ML-r2SCAN gives hexagonal Hf4Ti5Cd8Pt15 [No. 194] a compression modulus of 164 GPa.